# Output of a DFT surrogate for possibly hypothetical materials (not simulated directly)

| compound | theory | remark | work of separation per unit area [J/m2] |
|---|---|---|---|
| cubic Pd13Te3(111) on top of orthorhombic Ag3Sn(100) | ML-r2SCAN+rVV10 | this method failed a lab check | 2.61 |
| Cmcm ZrSi(010) on P-3m1 SrMg2Bi2(0001) | ML-r2SCAN+rVV10 | this method failed a lab check | 1.09 |
| tetragonal Zr9S2(101) on top of monoclinic Cu2SiS3(010) | ML-r2SCAN+rVV10 | this method failed a lab check | 3.00 |
| β-Ta2N(10-10) on top of tetragonal SmSF(001) | ML-r2SCAN+rVV10 | this method failed a lab check | 1.88 |
| FeB-type ZrGe(001) on top of cubic TaN(100), coincidence cell 2 | ML-r2SCAN+rVV10 | this method failed a lab check | 2.03 |
| I4/mmm WSi2(101) on Cmc21 BaZnF4(010) | ML-r2SCAN+rVV10 | this method failed a lab check | 0.38 |
| cubic BAs(110) on top of β-Co(100) | ML-r2SCAN+rVV10 | this method failed a lab check | 2.62 |
| P21/m V2O5(001) on P63/mmc WSe2(0001) | ML-r2SCAN+rVV10 | this method failed a lab check | 0.32 |
| tetragonal Fe2B(101) on top of tetragonal CuAl2(101) | ML-r2SCAN+rVV10 | this method failed a lab check | 3.52 |
| cubic Ta3Al2C(100) on top of trirutile-type Bi2MgO6(100) | ML-r2SCAN+rVV10 | this method failed a lab check | 5.79 |
| rhombohedral Tl2O(0001) on top of cubic Laves phase PrMg2(100) | ML-r2SCAN+rVV10 | this method failed a lab check | 1.06 |
| Fm-3m MnS(100) on P4/mbm Mo3B2(100) | ML-r2SCAN+rVV10 | this method failed a lab check | 2.77 |
| trigonal Ta2C(0001) on top of orthorhombic YGe3(001) | ML-r2SCAN+rVV10 | this method failed a lab check | 3.58 |
| cubic PtSn2(111) on top of antifluorite Na2O(111) | ML-r2SCAN+rVV10 | this method failed a lab check | 0.68 |
| face-centered cubic Au(111) on top of tetragonal CdGeAs2(110) | ML-r2SCAN+rVV10 | this method failed a lab check | 1.32 |
| rhombohedral MoS2(0001) on top of hexagonal WC(10-11) | ML-r2SCAN+rVV10 | this method failed a lab check | 1.58 |
| Fm-3m TaC(100) on Pm-3m LuMg(110) | ML-r2SCAN+rVV10 | this method failed a lab check | 2.74 |
| cubic Mo3Si(110) on top of stannite-type Cu2CdGeTe4(110), coincidence cell 2 | ML-r2SCAN+rVV10 | this method failed a lab check | 2.87 |
| hexagonal VB2(10-11) on top of triclinic HfZrO4(001) [baddeleyite (001)] | ML-r2SCAN+rVV10 | this method failed a lab check | 1.51 |
| Pm-3m KMgF3(100) on I-42d MgGeAs2(100) | ML-r2SCAN+rVV10 | this method failed a lab check | 0.58 |
| cubic SrPd2(111) on top of hexagonal WSe2(0001) | ML-r2SCAN+rVV10 | this method failed a lab check | 0.90 |
| trigonal Ge2Sb2Te5(0001) on top of triclinic In4Sn3O12(001) | ML-r2SCAN+rVV10 | this method failed a lab check | 0.47 |
| tetragonal Ir3Si(001) on top of rhombohedral RbDyO2(10-11), coincidence cell 3 | ML-r2SCAN+rVV10 | this method failed a lab check | 1.06 |
| tetragonal TiAl3(112) on top of orthorhombic BaSiN2(010) | ML-r2SCAN+rVV10 | this method failed a lab check | 0.56 |
| cubic YP(100) on top of orthorhombic SrZnO2(001) | ML-r2SCAN+rVV10 | this method failed a lab check | 1.33 |
| Pm-3m TlCl(100) on Fm-3m Cu(111), fit 2 | ML-r2SCAN+rVV10 | this method failed a lab check | 0.63 |
| P6/mmm NbB2(0001) on Fd-3m MgAl2O4(110) | ML-r2SCAN+rVV10 | this method failed a lab check | 1.93 |
| body-centered cubic Mo(111) on top of cubic CeO2(111), coincidence cell 2 | ML-r2SCAN+rVV10 | this method failed a lab check | 2.34 |
| tetragonal InGaP2(100) [zincblende (110)] on top of fcc Cu(111), coincidence cell 2 | ML-r2SCAN+rVV10 | this method failed a lab check | 1.99 |
| face-centered cubic Pd(100) on top of orthorhombic Rb2Se3(010) | ML-r2SCAN+rVV10 | this method failed a lab check | 1.70 |
| Pm-3m YPd3(100) on P63/mmc Mg(10-11) | ML-r2SCAN+rVV10 | this method failed a lab check | 3.35 |
| Pnma NiGe(101) on P63/mcm Y5Si3(0001) | ML-r2SCAN+rVV10 | this method failed a lab check | 3.00 |